Predictions of a model fitted to DFT for known or invented materials:

When a-Si$_{0.9}$Al$_{0.1}$O$_{1.04}$N$_{0.61}$ is calculated with ML-r²SCAN+rVV10 (remark: a learned potential made the glass), the gravimetric density is 2.7 g cm⁻³.